Values estimated by a neural network for real and hypothetical materials (not first-principles results):

| Formula | Symmetry | Case | Functional | Remark | Result |
|---|---|---|---|---|---|
| cadmium rhodium selenide CdRh₂Se₄ | No. 227 | Rh on the Cd site | ML-r²SCAN with HSE06 band edges | further charges may be stable | transition level above valence band (0/-1) 0.90 eV |
| C₃₈H₃₈O₄ | No. 2 | - | ML-r²SCAN+rVV10 | - | energy of formation -0.12 eV/atom |